These calculated values have been blurred a little, so none is exact

| formula | symmetry | system | functional | remark | result |
|---|---|---|---|---|---|
| θ-Al2O3 | C2/m | Hf substituting for Al paired with Ga occupying one Al site at nearest-neighbour distance | approximate HSE06 | - | complex binding energy with E_F at mid-gap -0.08 eV |
| 3C-SiC | F-43m | single P atom replacing Si in the first coordination shell of interstitial H | approximate HSE06 | - | +2/0 thermodynamic level below the CBM 1.04 eV |
| silicon | - | one Cu atom in an interstitial position with one In atom in place of a host Si atom as its nearest neighbour | approximate HSE06 | - | binding energy (positive if they attract) (between neutral defects) 1.59 eV |
| monoclinic HfO2 | P21/c | complex of carbon replacing an oxygen atom and tantalum at a hafnium site | approximate HSE06 | C_O–Ta_Hf(+7) may not be converged; the host may rearrange around C_O(+6); C_O(+6) may not be converged | binding energy of the complex formed via C_O(+6) + Ta_Hf(+1) → C_O–Ta_Hf(+7) -1.97 eV |